Within ML-r2SCAN+U and HSE06, O10Sr2V3 (space group C2/m) is found to have an ion-clamped dielectric constant of 3.69.
Within ML-DFT (r2SCAN), CaCuSTe2Y (space group Cmcm) is found to have an ion-clamped dielectric constant of 8.5.
Within ML-DFT (r2SCAN), CsCu2RbSe2 (space group P2_1/m) is found to have an ion-clamped dielectric constant (r²SCAN) of 4.12.
ScOCl (space group Pmmn) was studied in ML-hybrid DFT (HSE06), where its ion-clamped dielectric constant equals 3.27.
AlGe3N5 (space group Cm) was studied in ML-DFT (r2SCAN), where its ion-clamped dielectric constant equals 5.03.
CdGeK2Se4 (space group Pca2_1) was studied in ML-DFT (r2SCAN), where its ion-clamped dielectric constant (r²SCAN) equals 4.86.
Ag4AlBr3Te2 (space group I-4m2) was studied in ML-DFT (r2SCAN), where its ion-clamped dielectric constant (r²SCAN) equals 5.48.
Within ML-DFT (r2SCAN), AlB3O6 (space group P63/m) is found to have an ion-clamped dielectric constant of 2.45.
Al7K28Se25V (space group P2) was studied in ML-DFT (r2SCAN), where its ion-clamped dielectric constant equals 3.64.
Within ML-hybrid DFT (HSE06), Gd3MnGaS7 (space group P63) is found to have an ion-clamped dielectric constant of 6.56.
Within ML-hybrid DFT (HSE06), CdKSe3Tl (space group I-43m) is found to have an ion-clamped dielectric constant of 5.91.
Within ML-r2SCAN and r2SCAN+rVV10, AuInMgS2 (space group P4mm) is found to have an ion-clamped dielectric constant of 7.08.
LaCl3 (space group Cmcm) was studied in ML-DFT (r2SCAN), where its ion-clamped dielectric constant equals 3.57.
Within ML-hybrid DFT (HSE06), B8CdS16Sr3 (space group C2) is found to have an ion-clamped dielectric constant of 4.72.
CaLa2Cu2O6 (space group I4/mmm) was studied in ML-r2SCAN and HSE06, where its ion-clamped dielectric constant equals 4.90.
Within ML-r2SCAN+U and HSE06, Fe8O48SbY23 (space group P1) is found to have an ion-clamped dielectric constant of 4.06.